compound & space group & functional & result \\
\hline
SrAuVTe3 & P21/m & ML-r²SCAN+rVV10 & shear modulus 18.3 GPa \\
(301) tetragonal Pd$_5$Ta$_4$ surface & I4/mmm & an ML model of the study of adsorption in HSE06+D4 (starting from r²SCAN's structures) & adsorption energy of CO by HSE06+D4 -2.66 eV \\